LiAc2TaS6 (No. 148), neutral vacancy on the sulfur sublattice, under sulfur-rich conditions by ML-r2SCAN+rVV10 -> formation energy E_f 3.26 eV
C7H7N5 (No. 14), nitrogen interstitial by ML-HSE06 hybrid DFT (remark: further charges may be stable) -> acceptor ionization energy (-/0) 2.39 eV
Li2Fe3WO8 (No. 107) by ML-r2SCAN+U -> elastic shear modulus 66 GPa
Ag2Al2Se3S (No. 5), manganese dopant on an aluminum site by an ML model of the study of a defect (r2SCAN, against HSE06's band edges) (remark: further charges may be stable) -> defect formation energy at mid-gap under the most favorable growth conditions 0.19 eV
bilayer of Mn2Ga2Se5 by ML-r2SCAN+rVV10 (remark: this method failed a lab check) -> work of separation W_sep 0.272 J/m²
Rb3PdH5 (No. 127), strontium dopant on a rubidium site by ML-DD-RSH-CAM (remark: further charges may be stable) -> trap level E_t − E_v (0/+) 4.60 eV
Na4Ca2Mo15W3Se28 (No. 187) by ML-r2SCAN+rVV10 -> effective hole mass 2.88 m_e
(02-21)-oriented Ca7B2 surface (No. 148) by ML-r2SCAN meta-GGA -> work function 2.81 eV